orthorhombic Tb2GeO4Te (space group Pbcm, No. 57) by ML-r2SCAN -> vibrational free energy (100 K) 52.8 meV/atom
monoclinic AgCu2Ba (space group P2/c, No. 13) by ML-r2SCAN -> vibrational free energy (100 K) 11.2 meV/atom
Dy2Co(SO4)2(SeO3)2 (space group P-1) by ML-r2SCAN+U -> vibrational free energy (100 K) 79.2 meV/atom
orthorhombic Ga2Fe3Ge (space group Cmmm, No. 65) by ML-r2SCAN -> vibrational free energy (100 K) 30.3 meV/atom
triclinic InAg3GeO5 (space group P-1, No. 2) by ML-r2SCAN -> vibrational free energy (100 K) 49.4 meV/atom
CaAuO2 (space group C2/m) by ML-r2SCAN -> vibrational free energy (100 K) 50.6 meV/atom
rhombohedral ordered MgTe0.5Se0.5 (space group R3m, No. 160) by ML-r2SCAN+rVV10 -> vibrational free energy (100 K) 26.4 meV/atom
orthorhombic Ni3MgB2 (space group Cccm, No. 66) by ML-r2SCAN -> vibrational free energy (100 K) 59.9 meV/atom
monoclinic Al7CoO12 (space group C2/m, No. 12) by ML-r2SCAN -> vibrational free energy (100 K) 92.4 meV/atom
tetragonal Hg3Ag4Cu2Ge3Te4Se8 (space group P4/nmm, No. 129) by ML-r2SCAN+rVV10 -> vibrational free energy (100 K) 11.3 meV/atom
monoclinic Sn3OS3 (space group P21/m, No. 11) by ML-r2SCAN+rVV10 -> vibrational free energy (100 K) 31.7 meV/atom
Ba2Bi2S5 (space group P-3m1) by ML-r2SCAN+rVV10 -> vibrational free energy (100 K) 19.3 meV/atom
monoclinic AlBiO3 (space group C2/c, No. 15) by ML-r2SCAN+U -> vibrational free energy (100 K) 64.7 meV/atom
rhombohedral Mg2OS (space group R3m, No. 160) by ML-r2SCAN+rVV10 -> vibrational free energy (100 K) 56.8 meV/atom
ZnMnCrSe4 (space group Imma) by ML-r2SCAN -> vibrational free energy (100 K) 24.9 meV/atom
monoclinic Ta3Mg2O8 (space group C2/m, No. 12) by ML-r2SCAN -> vibrational free energy (100 K) 66.2 meV/atom
monoclinic IrNaO2 (space group C2/m, No. 12) by ML-r2SCAN+U -> vibrational free energy (100 K) 61.0 meV/atom
monoclinic NiSi2O7 (space group P21, No. 4) by ML-r2SCAN+U -> vibrational free energy (100 K) 93.3 meV/atom
monoclinic MnCoAsO6 (space group C2/c, No. 15) by ML-r2SCAN+U -> vibrational free energy (100 K) 78.9 meV/atom
trigonal Ta2Ba4O9 (space group P32, No. 145) by ML-r2SCAN -> vibrational free energy (100 K) 48.9 meV/atom
C2VO4 (space group C2/m) by ML-r2SCAN+U -> vibrational free energy (100 K) 114.6 meV/atom
cubic MgNaSb (space group F-43m, No. 216) by ML-r2SCAN+rVV10 -> vibrational free energy (100 K) 23.0 meV/atom
rhombohedral ordered Ti0.25Zr0.75S2 (space group R-3m, No. 166) by ML-r2SCAN+rVV10 -> vibrational free energy (100 K) 37.4 meV/atom
monoclinic V5Sb3Mo15As (space group C2/c, No. 15) by ML-r2SCAN -> vibrational free energy (100 K) 33.1 meV/atom